Throughout this document, values are a machine-learned model's estimates of what the named functional would produce, not calculations or measurements. Some random noise has been added.

With the surrogate r2SCAN meta-GGA functional, the interfacial dopant segregation energy for the a-SiO₁.₂₂N₀.₅₂/Si(001) heterointerface hosting interstitial N (remark: an idealized interface; a learned potential made the glass) works out to -0.6 eV.
System: the N_Ge substitutional defect at the interface that Ge(111) forms with MoNi₃ (remark: an idealized interface); functional: surrogate r2SCAN meta-GGA; energy of segregation (dopant at the optimal interface site minus dopant in the semiconductor): -1.39 eV.
For the best-site segregation energy (interface minus semiconductor interior) for the Bi-on-Si substitution located at the Si(111)/La boundary (remark: an idealized interface), the surrogate r2SCAN meta-GGA value is about -0.10 eV.
Using surrogate r2SCAN meta-GGA, we find that the segregation energy per atom (most stable interface position minus a position inside the semiconductor) for interstitial N at the interface between a-AlLaO₃ and Ge(001) (remark: an idealized interface; a learned potential made the glass) is -2.18 eV.
Our surrogate r2SCAN meta-GGA estimate of the segregation energy (final minus initial energy as the dopant leaves the semiconductor interior for the best interface site) for substitutional Mg at the plane of contact between Os and SiGe(001) (remark: an idealized interface) is -2.5 eV.
For a substitutional N atom at the NbCo₂Ga/Si(001) interface (remark: an idealized interface), we find the surrogate r2SCAN meta-GGA solute segregation energy (energy with the dopant at its preferred interface site less that with it in the semiconductor) to be -2.8 eV.
Note on the Ni interstitial at the interface of Si(110) with an overlayer of TiN (remark: an idealized interface): bulk-to-interface transfer energy (dopant energy at the best interface site minus that in the semiconductor) with surrogate r2SCAN meta-GGA is -2.2 eV.
Evaluating the segregation energy (dopant energy at the best interface site minus that inside the semiconductor) for the Pd_i defect at the buried interface of ErGa₃-covered Ge(001) (remark: an idealized interface) with surrogate r2SCAN meta-GGA gives about -2.5 eV.
For CaGe on Ge(110) with In substituting for Ge at the interface (remark: an idealized interface), the best-site segregation energy expected from surrogate r2SCAN meta-GGA is -0.16 eV.
The surrogate r2SCAN meta-GGA interfacial segregation energy for the Te-on-Ge substitution in the interfacial region of Zr₃Si₂/Ge(110) (remark: an idealized interface) is -2.4 eV.
Method: surrogate r2SCAN meta-GGA; property: best-site segregation energy; structure: the Mo_i defect where Zn meets SiGe(001) (remark: an idealized interface); value: -1.82 eV.
The predicted segregation energy (minimum dopant energy over interface sites minus its energy within the semiconductor) for ScPt on SiGe(001) with a substitutional Ga atom at the interface (remark: an idealized interface), using surrogate r2SCAN meta-GGA, is -0.7 eV.
Surrogate r2SCAN meta-GGA | the B_i defect at the interface of SiGe(001) with an overlayer of Sr₅Si₃ (remark: an idealized interface) | interfacial segregation energy | -2.3 eV
